# Output of a DFT surrogate for known or invented materials

We ran ML-DFT (r2SCAN) on a Sr3CaLa2Ta2O12(001) slab [P2_1/c] (from the bulk band edges) and found that its ionization potential is 4.6 eV. We ran ML-hybrid DFT (HSE06) on a ZnSi2O5(001) slab [Pnma] (from the bulk band edges) and found that its ionization potential is 8.8 eV. We ran ML-DFT (r2SCAN) on a Li2WO4(011) slab [C2] (from the bulk band edges) and found that its ionization potential is 7.5 eV. We ran ML-hybrid DFT (HSE06) on a MgSiF6(01-18) slab [R-3] (from the bulk band edges) and found that its ionization potential is 11.9 eV. We ran ML-DFT (r2SCAN) on a BaLa2HgSe5(110) slab [I4/mcm] (from the bulk band edges) and found that its ionization potential is 5.1 eV. We ran ML-DFT (r2SCAN) on a SrBaSiO4(001) slab [P2_1/m] (from the bulk band edges) and found that its ionization potential is 4.0 eV. When a La2Th2BeZnN6(912) slab [Cm] (from the bulk band edges) is calculated with ML-DFT (r2SCAN), the ionization potential is 3.3 eV. We ran ML-hybrid DFT (HSE06) on a Sn2(BCl4)Cl3(001) slab [Pnma] (from the bulk band edges) and found that its ionization potential is 7.5 eV. When a MgTaCoZn(211) slab [F-43m] (from the bulk band edges) is calculated with ML-DFT (r2SCAN), the ionization potential is 4.1 eV. We ran ML-hybrid DFT (HSE06) on a Ba3Sn2(001) slab [P4_32_12] (from the bulk band edges) and found that its ionization potential is 2.3 eV. We ran ML-DFT (r2SCAN) on a ZnWO4(001) slab [P2_1/c] (from the bulk band edges) and found that its ionization potential is 7.3 eV. When the (11-1) surface of LuBi17Sc6O36 [P1] (from the bulk band edges) is calculated with ML-hybrid DFT (HSE06), the ionization potential is 5.8 eV. When a MgZnTe2(001) slab [P-4m2] (from the bulk band edges) is calculated with ML-hybrid DFT (HSE06), the ionization potential is 6.0 eV. We ran ML-hybrid DFT (HSE06) on the (100) surface of CaNb2O4 [Pbcn] (from the bulk band edges) and found that its ionization potential is 2.7 eV. When a MgCd(AsO4)F(311) slab [C2/c] (from the bulk band edges) is calculated with ML-DFT (r2SCAN), the ionization potential is 8.1 eV. We ran ML-DFT (r2SCAN) on a Be2Si2C3(210) slab [Pna2_1] (from the bulk band edges) and found that its ionization potential is 5.2 eV. When a NiTiO3(101) slab [I4/mcm] (from the bulk band edges) is calculated with ML-DFT (r2SCAN), the ionization potential is 6.4 eV. We ran ML-DFT (r2SCAN) on a Ba5Sn4Ge4O21(1-10) slab [P1] (from the bulk band edges) and found that its ionization potential is 6.2 eV. We ran ML-DFT (r2SCAN) on the (010) surface of La2Mo3Se12 [C2/c] (from the bulk band edges) and found that its ionization potential is 5.6 eV. We ran ML-r²SCAN+U on an AgRhV2O7(010) slab [P-1] (from the bulk band edges) and found that its ionization potential is 6.4 eV. When a SrGeAs2(102) slab [I-42d] (from the bulk band edges) is calculated with ML-hybrid DFT (HSE06), the ionization potential is 3.8 eV. We ran ML-hybrid DFT (HSE06) on a NAsS(100) slab [P2_13] (from the bulk band edges) and found that its ionization potential is 6.3 eV. When a Cu(BF4)F(001) slab [C2/c] (from the bulk band edges) is calculated with ML-hybrid DFT (HSE06), the ionization potential is 10.2 eV. When a C4H8Br2CdN8(021) slab [P2_1/c] (from the bulk band edges) is calculated with ML-r²SCAN+rVV10, the ionization potential is 6.9 eV. We ran ML-DFT (r2SCAN) on a BaSiO3(0001) slab [R-3m] (from the bulk band edges) and found that its ionization potential is 3.4 eV. When an InBi2S4Cl(10-1) slab [C2/m] (from the bulk band edges) is calculated with ML-r²SCAN+rVV10, the ionization potential is 6.5 eV. When a Lu2FeCrO6(111) slab [P2_1/c] (from the bulk band edges) is calculated with ML-hybrid DFT (HSE06), the ionization potential is 6.7 eV. When a Na2SnGeP2(001) slab [Pmc2_1] (from the bulk band edges) is calculated with ML-DFT (r2SCAN), the ionization potential is 2.8 eV. We ran ML-DFT (r2SCAN) on the (100) surface of SrAl2O4 [Pnma] (from the bulk band edges) and found that its ionization potential is 4.1 eV. When a CsSi(111) slab [P-43n] (from the bulk band edges) is calculated with ML-hybrid DFT (HSE06), the ionization potential is 2.4 eV. We ran ML-hybrid DFT (HSE06) on a Mg2WO5(100) slab [C2/c] (from the bulk band edges) and found that its ionization potential is 7.4 eV. We ran ML-r²SCAN+U on a C14H14O4(010) slab [Cm] (from the bulk band edges) and found that its ionization potential is 5.7 eV.